LuSc3Al6Ir2 (P-31m), Al and Lu on each other's sites, charge: 0 | ML-r2SCAN | antisite pair formation energy (nearby sites) 2.01 eV
NdMn₄Al₁₂ (Im3̄), Nd and Al on each other's sites, charge: 0 | ML-r2SCAN | antisite pair formation energy (nearby sites) 2.66 eV
orthorhombic antiperovskite Ba₃GeO, Ge and Ba on each other's sites, charge: 0 | ML-r2SCAN+rVV10 | antisite pair formation energy (nearby sites) 5.66 eV
C₈H₁₈N₂O₄ (I4̄m2), N and C on each other's sites, charge: 0 | ML-r2SCAN | antisite pair formation energy (nearby sites) 0.47 eV
VZn₄ (I4/m), Zn and V on each other's sites, charge: 0 | ML-r2SCAN | antisite pair formation energy (nearby sites) 1.02 eV
CaMoSbO₆ (C2/c), Ca and Mo on each other's sites, charge: 0 | ML-r2SCAN+U+rVV10 | antisite pair formation energy (nearby sites) 2.83 eV
Pr₉Sb₅O₅ (P4/n), Sb and Pr on each other's sites, charge: 0 | ML-r2SCAN | antisite pair formation energy (nearby sites) 6.55 eV
Cd₂Rh₂O₇ (Fd3̄m), Cd and Rh on each other's sites, charge: 0 | ML-r2SCAN | antisite pair formation energy (nearby sites) 2.19 eV
Zr₂Al (P6₃/mmc), Al and Zr on each other's sites, charge: 0 | ML-r2SCAN | antisite pair formation energy (nearby sites) 1.47 eV
Hg₈Zn₇BeS₁₆ (P1), Zn and Hg on each other's sites, charge: 0 | ML-r2SCAN | antisite pair formation energy (nearby sites) -0.06 eV
SrLa₂Cu₂O₆ (I4/mmm), Sr and La on each other's sites, charge: 0 | ML-r2SCAN | antisite pair formation energy (nearby sites) 0.66 eV
BaY₂SnSe₆ (P6̄2m), Sn and Se on each other's sites, charge: 0 | ML-r2SCAN+rVV10 | antisite pair formation energy (nearby sites) 3.39 eV
Zr₃MoMn₈ (P1), Zr and Mo on each other's sites, charge: 0 | ML-r2SCAN | antisite pair formation energy (nearby sites) -0.01 eV
YMg2Ti3S8 (R-3m), Mg and Y on each other's sites, charge: 0 | ML-r2SCAN+rVV10 | antisite pair formation energy (nearby sites) 0.17 eV
Sr2EuGaO5 (Ima2), Ga and Eu on each other's sites, charge: 0 | ML-r2SCAN+U | antisite pair formation energy (nearby sites) 2.22 eV
Mg₅CuPb₃ (P6₃/mcm), Cu and Pb on each other's sites, charge: 0 | ML-r2SCAN | antisite pair formation energy (nearby sites) 0.58 eV